Machine-learning estimates, not calculations

LaRh2(100) [Fd-3m] deposited on AuZn(111) [Pm-3m] / ML-estimated r2SCAN+rVV10 / work of interfacial separation 3 J m⁻²
AuSn(0001) [P6_3/mmc] deposited on SiTe2(0001) [P-3m1] / ML-estimated r2SCAN+rVV10 / work of interfacial separation 1.1 J m⁻²
Mg(0001) [P6_3/mmc] deposited on SrTa2O6(100) [Pnma] / ML-estimated r2SCAN+rVV10 (remark: this method failed a lab check: work of separation) / work of interfacial separation 0.8 J m⁻²
TiRe(100) [Pm-3m] deposited on CuAu(101) [P4/mmm] / ML-estimated r2SCAN+rVV10 / work of interfacial separation 3.6 J m⁻²